Estimates for ideal, clean interfaces

[surrogate r2SCAN+rVV10] cubic La(111)/CaMg₂Sb₂(0001) interface (remark: this method failed a lab check: work of separation): work of separation W_sep = 1.32 J/m2
[surrogate r2SCAN+rVV10] YbSi₂(10-11)/NbIr₃(111) interface: work of separation W_sep = 3.49 J/m2
[surrogate r2SCAN+rVV10] Ag(111)/ZrC(001) (rock salt type) (remark: this method has passed no lab check, and failed one on pairs that react): work of separation W_sep = 1.57 J/m2
[surrogate r2SCAN+rVV10] MgTiO₃(0001)/CaPdF₆(01-12) interface: work of separation W_sep = 0.77 J/m2
[surrogate r2SCAN+rVV10] F-43m AlSb(110) on I4/mmm Ba2PbO4(001): work of separation W_sep = 1.28 J/m2
[surrogate r2SCAN+rVV10] KCuO₂(110)/TlF(001) interface: work of separation W_sep = 0.42 J/m2
[surrogate r2SCAN+rVV10] PtSi(100)/PbZrO₃(011) interface (remark: this method failed a lab check: work of separation): work of separation W_sep = 2.09 J/m2
[surrogate r2SCAN+rVV10] Ir(111)/MgTiO₃(0001) (ilmenite type) (remark: this method failed a lab check: a work of adhesion's change between two substrates): work of separation W_sep = 0.99 J/m2
[surrogate r2SCAN+rVV10] Sb₂Se₃(101)/Cs₂O(10-14) interface: work of separation W_sep = 0.46 J/m2
[surrogate r2SCAN+rVV10] LaGa₂(10-11)/MnSb(10-10) interface: work of separation W_sep = 1.56 J/m2
[surrogate r2SCAN+rVV10] NbAs(001)/Mg₂Sn(111) interface (remark: this method failed a lab check: work of separation): work of separation W_sep = 2.18 J/m2
[surrogate r2SCAN+rVV10] P42/n Zr3Ge(100) on Fm-3m Rh(110): work of separation W_sep = 5.38 J/m2
[surrogate r2SCAN+rVV10] ZrC(100)/ZnGeN₂(010) interface (remark: this method failed a lab check: work of separation): work of separation W_sep = 1.81 J/m2
[surrogate r2SCAN+rVV10] ZrW₂(110)/Ca₂Ta₂O₇(110) interface (remark: this method failed a lab check: work of separation): work of separation W_sep = 1.84 J/m2
[surrogate r2SCAN+rVV10] LaTaO₄(100)/Sb₂S₃(100) interface: work of separation W_sep = 0.44 J/m2
[surrogate r2SCAN+rVV10] Fm-3m Au(100) on P63/mmc AuSn(10-10): work of separation W_sep = 1.77 J/m2